Machine-learning estimates for real and hypothetical materials.

ML-DD-RSH-CAM with spin-orbit coupling gives InSn2PtO4 in P63/mmc an estimated band gap E_g of 0.50 eV.

ML-HSE06 predicts that hexagonal TaKTe2 in P63/mmc, no. 194 has an estimated band gap E_g of 0.98 eV.